Neural-network predictions for possibly hypothetical materials (not first-principles results).

We ran ML-r²SCAN on amorphous Zr83Sr17 oxide (remark: a learned potential made the glass) and found that its static k value is 21.4.
When the La-Pd-Pt-Sn compound La2Pd3PtSn2 [P3m1] is calculated with ML-r²SCAN, the enthalpy of formation is -0.93 eV per atom.
When ZrCoBi(110) with a silicon triboride (010) overlayer is calculated with ML-r2SCAN+rVV10 (remark: this method failed a lab check), the interface separation energy is 2.84 J m⁻².
When the (100) face of Mg-Fe compound MgFe2 [I4/mmm] is calculated with ML-r²SCAN, the E_surf is 1.48 J m⁻².
When Cd2NbSbO7 [P63mc] is calculated with ML-HSEsol, the enthalpy of formation is -1.82 eV per atom.
When amorphous Si80La13Al7 oxynitride with 59% N is calculated with ML-r2SCAN+rVV10 (remark: a learned potential made the glass), the material density is 3.48 g/cm³.
We ran ML-HSE06 on ZnTeO4 [Cmcm] and found that its ε∞ is 3.70.
We ran ML-r²SCAN on Cu88Mo3Nb4Ta5 glass (remark: a learned potential made the glass) and found that its material density is 9.49 g/cm³.
We ran ML-r²SCAN on TaNbY2Sn2N2 [P3m1] and found that its r2SCAN plasma frequency is 4.51 eV.
We ran ML-r²SCAN on NbPt2 in contact with c-BN(110) and found that its interfacial energy per unit area (γ_int) is 3.95 J m⁻².
When the (10-1) surface of CsNS2O4F2 [P21/c] (from the bulk band edges) is calculated with ML-r²SCAN, the valence band maximum below the vacuum level is 8.09 eV.
When the (041) face of erbium tantalum boride (ErTaB4) [Pbam] is calculated with ML-r²SCAN, the E_surf is 2.51 J m⁻².
We ran ML-r²SCAN on NaAg2CuHf2O6 [C2/m] and found that its conduction-band effective mass is 0.83 m_e.
We ran ML-r²SCAN on barium titanium nitride (BaTi3N4) [R-3m] and found that its estimated energy band gap is 0.00 eV.
We ran ML-r²SCAN on the (100) face of CsCl-type SrCd and found that its electron work function is 3.32 eV.
When AlP/Al0.625Ga0.375As0.125P0.875 on GaAs(001) is calculated with ML-HSE06 + SOC (remark: this method failed a lab check), the conduction band offset ΔEc (positive if lower in the first layer) is 0.21 eV.
When monolayer MoSe2 on VSe2 is calculated with ML-r2SCAN+rVV10 with HSE06 band edges (remark: this method failed a lab check), the Ec − EF at the interface is 1.28 eV.
When Mg0.98Al0.02OxNy glass (N/(N+O) = 0.25) is calculated with ML-r2SCAN+rVV10 (remark: a learned potential made the glass), the formation energy is -2.16 eV per atom.
We ran ML-r²SCAN on Pt8Sb [P-3m1] and found that its intraband plasma frequency is 4.62 eV.
When Nb2PtB [P63/mmc] is calculated with ML-PBEsol, the K0 is 231 GPa.
We ran ML-HSE06 on Zr2GeTe4Se2 [Cmcm] and found that its estimated energy band gap is 0.23 eV.
We ran ML-PBEsol on Nb5Ag [Cmmm] and found that its enthalpy of formation is 0.10 eV per atom.
We ran an ML model of the study of a defect (r2SCAN, against HSE06's band edges, with one trapped carrier's self-interaction removed) on an Al dopant on a Ge site in Bi2Ge3O9 [P63/m] (remark: further charges may be stable) and found that its ΔEf of the defect at midgap under optimal growth conditions for its formation is 0.19 eV.
We ran ML-r2SCANh on AlTi8Pa8Bi7O48 [P1] and found that its estimated energy band gap is 3.61 eV.